Task: estimate the ML-DFT-r2SCAN result for BiCSiY4 (Cmcm, no. 63).
Answer: unscreened free-electron (Drude) plasma energy 2.45 eV